A fitted model's guesses

Ag₄Au₈In₃Pr₃Te₆ [Fm-3m, cubic] | ML-r2SCAN | bulk modulus B: 70 GPa
Hf2In5 [P4/mbm], In and Hf on each other's sites, charge: 0 | ML-r2SCAN | energy cost of swapping two nearby atoms: 1.74 eV
SiC2 [P43212] | ML-r2SCANh (remark: without LO-TO splitting) | ω_max(Γ): 1306 1/cm
cubic ScPd₃ (110)/rhombohedral Al₂O₃ (0001) | ML-r2SCAN+rVV10 with HSE06 band edges (remark: this method failed a lab check) | barrier height ΦBn: 4.26 eV
cubic LaAlO₃ (110) with a monoclinic V₂O₅ (001) overlayer | ML-r2SCAN+rVV10 (remark: this method failed a lab check) | work of separation W_sep: 0.58 J/m2
monolayer Sb₂Te₃ in contact with Ti₂CCl₂ | ML-r2SCAN+rVV10 with HSE06 band edges (remark: this method failed a lab check) | barrier height ΦBn: 0.23 eV
As₂CsLi₄Rb [Pmm2, orthorhombic] | ML-r2SCAN+rVV10 | bulk modulus B: 19.5 GPa
AcGeS3 [P21/c] | ML-r2SCANh | electronic part of the relative permittivity (εel): 5.52
Ti2Ta3Te2Ga4 [P-3m1] | ML-r2SCAN | bulk modulus B: 84 GPa
CaCl₆NaSc [P-31c, trigonal] | ML-r2SCAN+rVV10 | effective mass of electrons: 14.7 m₀
HfO₂-Al₂O₃-Ta₂O₅-P₂O₅ glass (molar ratio 59.2:19:11.3:10.6) | ML-r2SCAN with HSE06's shift (remark: a learned potential made the glass; this method failed a lab check) | estimated Eg (Tauc): 5.20 eV
Ti₃Au/a-Al₂O₃, with 4.5 interfacial O atoms per nm² | ML-r2SCAN (remark: a learned potential made the glass; this method failed a lab check) | EWF: 3.86 eV